# ML estimates for real and hypothetical materials

We ran ML-r2SCAN+U on BaMnCoBiS4O2 (P-1) and found that its electron effective mass is 2.66 m_e.

We ran ML-r2SCAN+U on PbCo(SeO₄)₂ (C2/m) and found that its electron effective mass is 0.61 m_e.

We ran ML-r2SCAN with hybrid band edges on 4H-SiC covered by amorphous Lu₀.₉Al₀.₁O₁.₅ (remark: a learned potential made the glass; this method failed a lab check) and found that its electron barrier is 0.15 eV.

When a TaW gate electrode on amorphous Al₂O₃ is calculated with ML-r²SCAN (remark: a learned potential made the glass; this method failed a lab check), the effective work function is 3.93 eV.

We ran ML-r2SCAN+U on FrMnRhF₆ (Imma) and found that its formation energy is -2.53 eV/atom.

We ran ML-r²SCAN on Fr₃OAt(202̄3) surface (P6₃/mmc) and found that its surface energy is 0.13 J/m2.

We ran ML-HSE on melt-quenched amorphous 21.2Al₂O₃–41.2MgO–37.6SiO₂ (mol%) (remark: a learned potential made the glass) and found that its estimated gap with tail states is 5.25 eV.

When Y(SeO4)(OH) (P21/c) is calculated with ML-r²SCAN, the estimated band gap is 4.69 eV.

When W(110) on lithium metasilicate-type Li₂SiO₃(100) is calculated with ML-r2SCAN+rVV10 (remark: this method failed a lab check), the work of separation is 0.70 J/m².

We ran ML-r²SCAN on the (100) surface of Si2TiGeO8 (I-42m) and found that its ionization potential is 8.07 eV.

When U₂V₂BW₃C₄ (P1) is calculated with ML-r²SCAN, the shear modulus is 138 GPa.

We ran ML-r2SCAN+rVV10 on amorphous Al33Si33Ba28B6 oxide (remark: a learned potential made the glass) and found that its density is 3.55 g/cm³.

When Fe on Cu's site in Cu2GaAlSe4 (I-42m) is calculated with ML-HSE (remark: further charges may be stable), the transition level above valence band (+1/0) is 1.06 eV.

We ran ML-r²SCAN on Gd₂Te₃(100) surface (Pnma) and found that its ionization potential is 5.35 eV.

When W(100)/1L-SnSe₂ is calculated with ML-r2SCAN+rVV10 with HSE06 band edges (remark: this method failed a lab check), the electron barrier is 0.29 eV.

We ran ML-r2SCAN+rVV10 with HSE06 band edges on Zn(0001) on K2NiF4-type Sr₂TiO₄(001) and found that its electron barrier is 0.60 eV.

We ran ML-r²SCAN on a Ni/BAs(001) Schottky junction and found that its interface energy is 1.02 J/m².

When BeSiO₃ (C222) is calculated with ML-HSE, the electronic permittivity is 2.52.

We ran ML-r²SCAN on a-Ta₇₈B₁₄Al₈ (remark: a learned potential made the glass) and found that its formation energy is -0.02 eV/atom.

We ran ML-GGA-PBEsol on Ca₂CoNiGe₂ (P1̄) and found that its bulk modulus is 72 GPa.

When Sc₂RhAl₃ (R3̄m) is calculated with ML-r²SCAN, the plasma frequency is 4.24 eV.

We ran ML-HSE on Te incorporated on the I sublattice in Sr₆BiSb₂I₃ (C2/m) (remark: further charges may be stable) and found that its transition level above valence band (0/-1) is 0.15 eV.

We ran ML-r²SCAN on Si2Zn3Al (Fmmm) and found that its bulk modulus is 85 GPa.

When KTa0.75Nb0.25O3/SrSnO3 on SrZr0.75Hf0.25O3(001) is calculated with an ML model of a dielectric-dependent hybrid+SOC (remark: this method failed a lab check), the hole barrier from the first layer into the second is 0.65 eV.